Surrogate-model predictions for known or invented materials.

crystal; symmetry; system; functional; result
Ra3GeTa2O9; P-3m1; T/K = 300; ML-r²SCAN; frequency below which heat is carried (50%) 55 cm-1
Ge/Si0.65625Ge0.28125Sn0.0625, (001) orientation, at the in-plane lattice constant of Si; -; -; ML-HSE06 + SOC; estimated second layer's gap 0.7 eV
BiOCl; Pmmn; -; ML-r²SCAN+rVV10 shifted to the HSE06 gap; direct absorption at 589 nm 0 per μm
CsK2AgBr4; P-1; -; ML-r²SCAN+rVV10; elastic constant (C11) 27 GPa